Task: estimate the ML-DFT-r2SCAN result for CrFe2B12 (space group P31m, no. 157).
Answer: modulus of rigidity 220 GPa